Neural-network predictions for known or invented materials (not simulated directly)

Al-Zn-Fe compound Al2Zn9Fe9 (No. 189) | ML-r2SCAN (remark: probably metallic, and in good metals electrons carry most of the heat) | theoretical minimum κL 1.0 W/m-K
Mn6AlCu3Pd2 (R-3m) | ML-r2SCAN (remark: probably metallic, and in good metals electrons carry most of the heat) | theoretical minimum κL 1.0 W/m-K
Mn-Au compound MnAu2 (No. 140) | ML-r2SCAN (remark: probably metallic, and in good metals electrons carry most of the heat) | theoretical minimum κL 0.56 W/m-K
Ca4ZrZn8Ni6Au4 (No. 123) | ML-r2SCAN (remark: probably metallic, and in good metals electrons carry most of the heat) | theoretical minimum κL 0.68 W/m-K
magnesium tin oxide Mg7Sn5O12 (No. 156) | ML-r²SCAN+U | theoretical minimum κL 1.1 W/m-K
beryllium manganese vanadium oxide BeMn2V2O8 (No. 142) | ML-r²SCAN+U | theoretical minimum κL 1.6 W/m-K
W-Ti-Sn compound WTi6Sn (No. 200) | ML-r2SCAN (remark: probably metallic, and in good metals electrons carry most of the heat) | theoretical minimum κL 0.82 W/m-K
ZrCu2AsPt4 (P4/mmm) | ML-r²SCAN+rVV10 (remark: probably metallic, and in good metals electrons carry most of the heat) | theoretical minimum κL 0.74 W/m-K
RbSbSe2 (No. 2) | ML-r²SCAN+rVV10 | theoretical minimum κL 0.30 W/m-K
ScCrC2 (Pnma) | ML-r2SCAN (remark: probably metallic, and in good metals electrons carry most of the heat) | theoretical minimum κL 2.2 W/m-K
manganese hafnium vanadium oxide Mn2HfVO8 (No. 65) | ML-r²SCAN+U | theoretical minimum κL 1.9 W/m-K
Sr5Ca8InNi2Ag4 (I-4m2) | ML-r2SCAN (remark: probably metallic, and in good metals electrons carry most of the heat) | theoretical minimum κL 0.37 W/m-K